Neural-network predictions for real and hypothetical materials (not calculations):

| Compound | Space group | Case | Functional | Remark | Result |
|---|---|---|---|---|---|
| As (01-12)–1L-ZrSe3 interface | - | - | ML-r²SCAN+rVV10 with HSE06 band edges | this method failed a lab check | n-SBH 0.4 eV |
| amorphous As63W30P7 oxide | - | - | ML-r²SCAN with HSE06's shift | a learned potential made the glass; this method failed a lab check | estimated band gap energy by the Tauc method 4.0 eV |
| Ba4PdTi2O10 | Cmce | - | ML-DD-r²SCANH with spin-orbit coupling | - | estimated band gap 4.1 eV |
| Ti11CuBa3ReO28 | P1 | - | ML-HSE06 | - | formation energy from the elements -3.0 eV atom⁻¹ |
| Hf3Zr | P-6m2 | (11-20) surface | ML-RPBE | - | RPBE-calculated adsorption energy E_ads for OH -2.1 eV |
| ZrSiTe–1L-ZrNCl interface | - | - | ML-r²SCAN+rVV10 | - | unrelaxed work of separation W_sep 0.2 J m-2 |
| Ga4Cu4Ca3 | I-43m | - | ML-r2SCAN | - | K0 70 GPa |
| Cd3Al2Te6 | C2 | temperature: 300 | ML-r²SCAN+rVV10 | - | isotopically pure average lattice thermal conductivity at 300 K (r2SCAN, BTE) 2.5 W m-1 K-1 |